Wherever a method is named below, the value is a machine-learned estimate of what it would give, not a calculation or measurement. Some random noise has been added.

The ML-HSE06 value of the pairing energy (isolated neutral defects minus neutral pair, positive if bound) for Ni at a site normally held by Si paired with Ni at a site normally held by Si at nearest-neighbour distance in SiGe is 0.5 eV.
For an extra Pd atom between lattice sites directly beside one Pt atom in an interstitial position in β-Ga2O3, we find the ML-HSE06 defect binding energy (pair and separate parts all uncharged, positive means bound) to be about 1.5 eV.
Density functional theory with ML-HSE06 puts the pair binding energy (energy of the isolated neutral defects minus that of the neutral pair) for the 1NN complex of Hf on a host lattice site with Cl at a site normally held by Si in Si (Fd-3m) at about 2.2 eV.
For a system consisting of Ag(111) bonded to W-ended WC(0001) (tungsten carbide structure) with 11.7 F atoms per square nanometre in between (remark: not checked against measurements), the ML-r2SCAN relaxed separation work is about 0.2 J/m2.
For the interstitial-to-cluster binding energy for the vanadium interstitial added to a vacant site bordered by three As in substitutional positions in silicon (remark: all defects neutral), the ML-HSE06 value is about 2.4 eV.
According to ML-r2SCAN, the relaxed work of separation (cost per unit area of detaching the film, with the impurity on the more favourable face) for C49-type HfSi2(111) covered first with 2.6 C atoms per square nanometre and then with Nb(110) (remark: not checked against measurements) equals about 3.3 J/m².
